However they are worded, all statements below give machine-learned estimates of the named method's results, not calculations or measurements. Some random noise has been added.

If ML-predicted DFT-r2SCAN is used for the F interstitial at the Si(100) face beneath a layer of a-Y0.8Sr0.2O1.4 (remark: an idealized interface; a learned potential made the glass), the resulting solute segregation energy (energy with the dopant at its preferred interface site less that with it in the semiconductor) is -2.0 eV.
Here the interfacial dopant segregation energy for an interstitial Zr atom sitting between the VN film and the Si(110) surface (remark: an idealized interface) is given by ML-predicted DFT-r2SCAN as about -2.7 eV.
With the ML-predicted DFT-r2SCAN functional, the best-site segregation energy (interface minus semiconductor interior) for the Al_i defect where RhGe meets Ge(100) (remark: an idealized interface) works out to -3.3 eV.
According to ML-predicted DFT-r2SCAN, the solute segregation energy (energy with the dopant at its preferred interface site less that with it in the semiconductor) for a substitutional Ga atom placed at the LaGe-on-Si(110) interface (remark: an idealized interface) equals about -0.8 eV.
Based on ML-predicted DFT-r2SCAN, the bulk-to-interface transfer energy (dopant energy at the best interface site minus that in the semiconductor) for the F_i defect located at the Si(100)/Zr5Ge3 (Mn5Si3 type) boundary (remark: an idealized interface) is estimated at -1.50 eV.
